Estimated by a model fitted to DFT

ML-r2SCAN+rVV10 predicts that c-BN(110) covered by skutterudite IrSb3(110) has a work of separation of 0.95 J/m².
ML-r2SCAN+rVV10 gives fcc Au(100) covered by hexagonal Ta5N6(10-10) a work of separation of 3.1 J/m².
ML-r2SCAN+rVV10 predicts that hexagonal TaSi2(0001) covered by tetragonal WSi2(101) has a work of separation of 3.31 J/m².
ML-r2SCAN+rVV10 gives orthorhombic Y3Ge5(010) covered by anti-ThCr2Si2-type Gd2BiO2(101) a work of separation of 1.33 J/m².
ML-r2SCAN+rVV10 gives cubic ZrN(100) covered by orthorhombic BaAg2(011) a work of separation of 1 J/m².
ML-r2SCAN+rVV10 gives rock-salt MgO(100) covered by hexagonal MgB2(10-10) (remark: this method failed a lab check: work of separation) a work of separation of 2.11 J/m².
ML-r2SCAN+rVV10 gives Pd(111) deposited on Ta-terminated TaB2(0001) (remark: this method has passed no lab check, and failed one on pairs that react) a work of separation of 5.53 J/m².
ML-r2SCAN+rVV10 predicts that cubic TiPtSn(100) covered by tetragonal TiAlN2(001) [rock salt (100)] (remark: this method failed a lab check: work of separation) has a work of separation of 1.91 J/m².
ML-r2SCAN+rVV10 gives SnSe(111) (Cmcm) covered by rhombohedral PdCoO2(0001) (remark: this method failed a lab check: work of separation) a work of separation of 2.86 J/m².
ML-r2SCAN+rVV10 gives 1T-PdTe2(0001) covered by L12 Ni3Si(110) a work of separation of 2.64 J/m².
ML-r2SCAN+rVV10 gives cubic RbMnF3(100) covered by cubic TiN(100) (remark: this method failed a lab check: work of separation) a work of separation of 1.85 J/m².
ML-r2SCAN+rVV10 predicts that orthorhombic Li2PdO2(001) covered by tetragonal Zr5Te4(100) (remark: this method failed a lab check: work of separation) has a work of separation of 0.56 J/m².